# Neural-network predictions for possibly hypothetical materials

ML-HSE06 hybrid DFT run on non-crystalline SiAlOxNy (Si:Al = 95:5, O:N = 89:11) (remark: a learned potential made the glass) finished: predicted band gap (tail states included) = 5.31 eV
ML-r2SCAN meta-GGA run on amorphous Si58Zr36Al6 oxide (remark: a learned potential made the glass) finished: predicted band gap (tail states included) = 4.22 eV